This document contains no calculations or measurements, only machine-learned estimates of what each named method would give. Some random noise has been added.

For the interface between In(101) and Si$_2$N$_2$O(010) containing C at 0.56 monolayer coverage (remark: this method failed its lab check), the film-substrate work of separation (including relaxation, with the impurity remaining on the surface where it is more stable) at the ML-predicted r2SCAN+rVV10 level of theory is 0.5 J/m².
As for CuZn(110) on Ni$_2$B(101) with 3.1 atoms of N per square nanometre between them (remark: this method has passed no lab check, and failed one on pairs that react), the relaxed adhesion energy (work per area to split the interface, minimized over which surface keeps the impurity) with ML-predicted r2SCAN+rVV10 comes out at about 2.7 J/m².
The ML-predicted HSE06 data give the pairing energy (neutral pair from neutral constituents, > 0 is attractive) for a palladium dopant on a strontium site adjacent to an interstitial scandium atom in antiferrodistortive strontium titanium trioxide as 4.6 eV.
ML-predicted r2SCAN | TiN(001) deposited over Mg at an areal density of 7.2 nm^-2 on TiSi(210) (remark: not checked against measurements) | relaxed work of separation | 1.17 J/m²
Method: ML-predicted r2SCAN; property: interface segregation energy (lowest-energy interface site minus semiconductor bulk site); structure: an interface between PtGe$_2$ (CaCl2 type) and Si(110) containing the B-on-Si substitution (remark: an idealized interface); value: -0.6 eV.
At the ML-predicted r2SCAN level, the segregation energy (negative when the best interface site is more stable than a site inside the semiconductor) for Mo on Si(111) with one Ge atom in place of a host Si atom at the interface (remark: an idealized interface) is -0.37 eV.
